Machine-learning estimates, not calculations

YPO4(110)/Ag2SO4(001) interface; ML-estimated r2SCAN+rVV10; interfacial work of separation 0.98 J m⁻²
FeNi3(100)/TiAl3(001) interface; ML-estimated r2SCAN+rVV10; interfacial work of separation 4.86 J m⁻²